Estimates, from a fitted model

For each compound: ML-estimated band gap [electron-volts]; ML-estimated volume per atom [Å³/atom]
SnAg8Te6 | 0.51 26.1
CsYSe3O8 | 4.6 17.41
Te2ON2 | 1.9 19.82
TlLuY12Ge3Te14 | 0.53 30.3
Sn3ZnRb2S8 | 2.6 27.6
Fe0.17Zr0.94Hf0.06Se2 [P-3m1, No. 164] | 0.42 23.7
FeTm25O39 | 4.4 14.14
Ga0.8Cd0.2Sb0.84Te0.16 | 0.72 29.2
CsScSe2S6 | 2.0 27.4
SmNbO3.85Te0.15 | 3.5 13.54
Co3HoCs6O9 | 1.6 21.4
VSmBa2S6 | 1.1 24.7
Fe0.96Ni0.04Se | 0.8 18.95
Zn3Se3O10H2 | 4.7 12.94
OsBiS | 0.59 19.42
Rb7NbSe6 | 2.4 37.7
Cd7.32Cu4.68Ge17B8O58 [P-4, No. 81] | 3.5 11.53
Fe2BN3O12 | 3.1 12.11
HfAgS2 | 1.6 19.87
CuSi0.25Ge0.75O3 [Pmma, No. 51] | 3.5 11.97
Pr5P2Se9Cl3 [Pbcm] | 2.0 25.8
Sn0.8V0.2O2 | 2.8 11.40
NaCsS6 | 2.4 27.4
LiNb0.2Ta0.8O3 | 4.2 10.59